Predictions of a model fitted to DFT for known or invented materials:

When orthorhombic Nd$_4$Zr$_6$P$_2$Cl$_4$O$_{19}$ in Amm2, orthorhombic is calculated with ML-r2SCAN+rVV10, the G is 45 GPa.
When Pb(111)/1L-PdSe$_2$ is calculated with ML-r2SCAN+rVV10 with HSE06 band edges (remark: this method failed a lab check), the n-type Schottky barrier is 0.7 eV.